Estimates for ideal, clean interfaces

When Nb₃Ge(111) [Pm-3n]/Bi₂GeTe₄(0001) [R-3m] is calculated with ML-estimated r2SCAN+rVV10 (remark: this method failed a lab check: work of separation), the work of separation W_sep is 2.18 J/m2.

When the Y(0001)/V₂C(111) interface is calculated with ML-estimated r2SCAN+rVV10 (remark: this method has passed no lab check, and failed one on pairs that react), the work of separation W_sep is 3.32 J/m2.

When AlB₂(0001) [P6/mmm]/InSe(0001) [P6₃/mmc] is calculated with ML-estimated r2SCAN+rVV10 (remark: this method failed a lab check: work of separation), the work of separation W_sep is 0.35 J/m2.

When P63/mmc Re(10-11) on Fm-3m Pt(110) is calculated with ML-estimated r2SCAN+rVV10, the work of separation W_sep is 5.65 J/m2.